formula  symmetry  case  functional  remark  result
BL HfTe2  -  -  ML-r2SCAN+rVV10  this method failed a lab check  interfacial work of separation 0.310 J m⁻²
amorphous Ge9Sb30Te54S7  -  -  ML-r2SCAN+D3  a learned potential made the glass  estimated band gap excluding tail states 1.03 eV
cubic SrPd2 (111)/rhombohedral KNdTe2 (10-11)  -  -  ML-r2SCAN+rVV10 with HSE06 band edges  this method failed a lab check; 4f levels left out  Schottky barrier Φn 0.21 eV
Pa4TiCu intermetallic  P21/m  -  ML-DFT-r2SCAN  -  estimated energy gap 0.00 eV
TiS on CdS(0001)  -  -  ML-DFT-r2SCAN  -  interfacial energy per unit area (γ_int) -0.14 J m⁻²
BaVPO5  R3  -  ML-r2SCAN+U  -  effective mass of a hole (m*h) 5.8 m_0
Zr2TiCrSi5Rh3  Pnma  -  ML-DFT-r2SCAN  -  Drude plasma energy ħΩ_p 1.91 eV
ZrCr2 on Ga2AsSb(110)  -  -  ML-r2SCAN with HSE06 band edges  this method failed a lab check  Schottky barrier Φn 0.08 eV
BiMnSe2I  C2/m  -  ML-DFT-HSE06  -  ε∞ 9.1
Au2ZnSiTe3S  Cm  Al dopant on a Zn site (Al_{Zn})  ML-DFT-HSE06  further charges may be stable  donor level (+1/0) above Ev 0.58 eV
amorphous SiO2/HfO2 with an oxide layer of 50% La and 50% Pa  -  -  ML-DFT-r2SCAN  a learned potential made the glass; this method failed a lab check; the HfO2 is largely crystalline  ΔVth -0.347 V
Ca4Hg3Te4Se2I2  Cm  (010) surface  ML-r2SCAN+rVV10  -  ionisation energy 5.52 eV
1L-PtSe2 supported on Sn (101)  -  -  ML-r2SCAN+rVV10  -  unrelaxed work of adhesion 0.48 J m⁻²
BaGaBi2 intermetallic  C2/c  -  ML-HSE06 with spin-orbit coupling  -  estimated energy gap 0.00 eV
LiIn2GaSb2Te2  P-4m2  -  ML-G0W0 with spin-orbit coupling  -  estimated energy gap 0.87 eV
K7Mo3O13  P-1  -  ML-r2SCAN+U  -  G-modulus 11.7 GPa